Predictions of a model fitted to DFT (not simulated directly):

ML-DFT-r2SCAN gives monoclinic AgRuBa₂ intermetallic (space group #11) a mean interband ε2 from 800 to 2500 nm of 19.

ML-DFT-r2SCAN predicts that HfTiAs (space group Pnma) has a mean interband ε2 from 800 to 2500 nm of 31.

ML-DFT-r2SCAN gives monoclinic Hf₅Ga intermetallic (space group #12) a mean interband ε2 from 800 to 2500 nm of 47.

ML-DFT-r2SCAN gives orthorhombic VPdCu intermetallic (space group #63) a mean interband ε2 from 800 to 2500 nm of 42.

ML-DFT-r2SCAN gives orthorhombic CaYIn₆Si₆Ag₁₂ (space group #71) a mean interband ε2 from 800 to 2500 nm of 41.

ML-DFT-r2SCAN predicts that cubic MgPd₆Ni intermetallic (space group #225) has a mean interband ε2 from 800 to 2500 nm of 45.

ML-DFT-r2SCAN gives tetragonal Zr₅Ta₃ intermetallic (space group #123) a mean interband ε2 from 800 to 2500 nm of 47.

ML-DFT-r2SCAN gives Ir2Sn2Mo (space group Cmcm) a mean interband ε2 from 800 to 2500 nm of 32.

ML-DFT-r2SCAN gives rhombohedral zirconium vanadium carbide (Zr₂VC₂) (space group #166) a mean interband ε2 from 800 to 2500 nm of 30.

ML-DFT-r2SCAN gives tetragonal HoTi₂Al₄ intermetallic (space group #139) a mean interband ε2 from 800 to 2500 nm of 32.

ML-DFT-r2SCAN predicts that tetragonal titanium gallium cobalt carbide (Ti₃Ga₃Co₄C₂) (space group #123) has a mean interband ε2 from 800 to 2500 nm of 29.

ML-DFT-r2SCAN predicts that hexagonal Zn₃Ir intermetallic (space group #185) has a mean interband ε2 from 800 to 2500 nm of 35.

ML-DFT-r2SCAN gives hexagonal Ti₃Mg₂Ga₃ intermetallic (space group #189) a mean interband ε2 from 800 to 2500 nm of 38.

ML-DFT-r2SCAN predicts that orthorhombic scandium magnesium boride (Sc₄MgB₆) (space group #65) has a mean interband ε2 from 800 to 2500 nm of 22.

ML-DFT-r2SCAN predicts that tetragonal Mg₃CrPt₄ intermetallic (space group #123) has a mean interband ε2 from 800 to 2500 nm of 53.

ML-DFT-r2SCAN predicts that tetragonal yttrium tantalum iridium arsenide (Y₂TaIr₅As₂) (space group #127) has a mean interband ε2 from 800 to 2500 nm of 26.